These calculated values have been blurred a little, so none is exact.

Note that the approximate HSE06 complex binding energy (neutral pair from neutral constituents, energy released on pairing) for an As–vacancy defect pair (As<sub>Te</sub>–v<sub>Cd</sub>) in zinc-blende CdTe (remark: the host may rearrange around As_Te–v_Cd(0); As_Te–v_Cd can rearrange into a lower defect) is about 0.5 eV.
Going by approximate HSE06, the complex binding energy (neutral pair from neutral constituents, energy released on pairing) for the Al–vacancy pair (Al<sub>C</sub>–v<sub>C</sub>) in diamond (C) should be 7.2 eV.
The approximate HSE06 prediction for the complex binding energy (neutral pair from neutral constituents, energy released on pairing) of a N–S defect pair (N<sub>P</sub>–S<sub>P</sub>) in zinc-blende GaP is -0.11 eV.
For a system consisting of a vacancy of O next to interstitial H in rutile SnO2 (P42/mnm) (remark: the atom fills the vacancy), the approximate HSE06 complex binding energy (neutral pair from neutral constituents, energy released on pairing) is about 0.4 eV.
The approximate HSE06 functional places the complex binding energy (neutral pair from neutral constituents, energy released on pairing) for a Ca–Ca defect pair (Ca<sub>Al</sub>–Ca<sub>Al</sub>) in corundum (Al<sub>2</sub>O<sub>3</sub>) at 0.8 eV.
In the case of a Be–Zn defect pair (Be<sub>Al</sub>–Zn<sub>Al</sub>) in 2H-AlN, the complex binding energy (neutral pair from neutral constituents, energy released on pairing) from approximate HSE06 is 0.15 eV.
System: La on Zr's site next to Mg on Hf's site in HfZrO4 (Pc, an ordered alloy) (remark: the host may rearrange around La_Zr–Mg_Hf(0); the host may rearrange around Mg_Hf(0)); functional: approximate HSE06; complex binding energy (neutral pair from neutral constituents, energy released on pairing): about 1.12 eV.
Entry for a Ge–vacancy defect pair (Ge<sub>Si</sub>–v<sub>N</sub>) in β-Si<sub>3</sub>N<sub>4</sub>: approximate HSE06 complex binding energy (neutral pair from neutral constituents, energy released on pairing) = about 1.1 eV.
For an Ag–Al defect pair (Ag<sub>Zn</sub>–Al<sub>Zn</sub>) in wurtzite ZnO, the approximate HSE06 complex binding energy (neutral pair from neutral constituents, energy released on pairing) is about 2.4 eV.
